## SrUO2(SeO3)2 (space group #2)
ML-r2SCAN meta-GGA results
electronic permittivity by r2SCAN: 3.42

## Rb2P2O5F2 (space group #15)
ML-HSE06 hybrid DFT results
electronic permittivity: 2.08

## GeSe4 (space group C2/c)
ML-r2SCAN+rVV10 and PBEsol+U results
electronic permittivity: 9.2

## Ra2SrB2O6 (space group #2)
ML-HSE06 hybrid DFT results
electronic permittivity: 3.01

## SiTeO5 (space group P2/c)
ML-HSE06 hybrid DFT results
electronic permittivity: 3.03

## Sr5ZnGa2GeMoN9 (space group #8)
ML-r2SCAN meta-GGA results
electronic permittivity by r2SCAN: 6.20

## Li2BeCO4 (space group #7)
ML-HSE06 hybrid DFT results
electronic permittivity: 2.52

## ZnC2S5 (space group Pc)
ML-HSE06 hybrid DFT results
electronic permittivity: 4.14

## thorium dioxide (space group #60)
ML-r2SCAN meta-GGA results
electronic permittivity by r2SCAN: 4.50

## CaSiTeO6 (space group P6322)
ML-r2SCAN meta-GGA results
electronic permittivity by r2SCAN: 3.21

## La4Ga4MoW3O24 (space group #33)
ML-HSE06 hybrid DFT results
electronic permittivity: 4.29

## Be2Ge2AsP3 (space group #5)
ML-r2SCAN meta-GGA results
electronic permittivity: 10.1